Ba2TeBr2 (Pnma) / ML-DFT-r2SCAN / clamped-ion permittivity ε_∞ computed with the r2SCAN functional: 4.24
Na1 O2 Sc1 (Pna21) / ML-DFT-r2SCAN / clamped-ion permittivity ε_∞ computed with the r2SCAN functional: 2.96
Co1 Li1 O2 (P4/nmm) / ML-DFT-HSE06 / high-frequency dielectric constant: 5.06
Cd1 Te1 (P63mc) / ML-DFT-r2SCAN / clamped-ion permittivity ε_∞ computed with the r2SCAN functional: 7.27
Ga4 S7 Zn1 (C2/c) / ML-DFT-HSE06 / high-frequency dielectric constant: 5.18
Fe1 Mn3 O12 (Ia-3) / ML-r²SCANh / high-frequency dielectric constant: 4.41
ScAu3O6 (Immm) / ML-DFT-HSE06 / high-frequency dielectric constant: 5.75
RbGaTe2 (I-42d) / ML-r²SCAN and r²SCAN+rVV10 / high-frequency dielectric constant: 5.99
Na3RhH4 (Cmcm) / ML-DFT-r2SCAN / clamped-ion permittivity ε_∞ computed with the r2SCAN functional: 6.61
Br2 Te1 Tl4 (I-42d) / ML-r²SCAN and r²SCAN+rVV10 / high-frequency dielectric constant: 8.2
Cu4 O5 Zn1 (Cm) / ML-r²SCAN+U and HSE06 / high-frequency dielectric constant: 5.06
Au1 Cu1 F4 (P-1) / ML-DFT-r2SCAN / clamped-ion permittivity ε_∞ computed with the r2SCAN functional: 3.94